{"formula": "In0.125Al0.875As/In0.6875Al0.25Ga0.0625As0.9375P0.0625 interface, pseudomorphic on InP(001)", "xc": "ML-HSE06 + SOC", "remark": "this method failed a lab check", "valence-band offset (first layer minus the second layer) [eV]": -0.2}
{"formula": "In0.6875Ga0.3125As0.625Sb0.375/Hg0.125Cd0.8125Mg0.0625Se interface, pseudomorphic on GaSb(001)", "xc": "ML-HSE06 + SOC", "remark": "this method failed a lab check", "valence-band offset (first layer minus the second layer) [eV]": 1.0}